# A fitted model's guesses for real and hypothetical materials (not simulated directly)

[ML-r²SCAN] Y5Ru2Ge (space group I4/mcm): Re(ε) at 633 nm = -0.3